Estimates for ideal, clean interfaces

ML-r2SCAN+rVV10 run on α-Al(100) deposited on tetragonal barium peroxide (001) (remark: this method failed a lab check: work of separation) finished: work of separation = 2.53 J/m²
ML-r2SCAN+rVV10 run on β′-TaRu(101) deposited on bcc molybdenum(110) finished: work of separation = 5.86 J/m²
ML-r2SCAN+rVV10 run on CsCl-type LiTl(110) deposited on anti-ThCr2Si2-type Gd₂BiO₂(001) finished: work of separation = 1.37 J/m²
ML-r2SCAN+rVV10 run on hexagonal Ta₂GaC(0001) deposited on hexagonal Sc₅Ge₃(0001) finished: work of separation = 3.77 J/m²
ML-r2SCAN+rVV10 run on tetragonal dihafnium silicide (101) deposited on L10 NbIr(110) finished: work of separation = 4.4 J/m²
ML-r2SCAN+rVV10 run on fcc copper(100) deposited on tetragonal zinc silicon arsenide (100) (remark: this method failed a lab check: work of separation) finished: work of separation = 1.56 J/m²
ML-r2SCAN+rVV10 run on P4/nmm Ta2Se(001) on R-3m AgInO2(01-12) (remark: this method failed a lab check: work of separation) finished: work of separation = 0.71 J/m²
ML-r2SCAN+rVV10 run on orthorhombic Ir₂Si(100) deposited on cubic lithium sulfide (110) (remark: this method failed a lab check: work of separation) finished: work of separation = 1.43 J/m²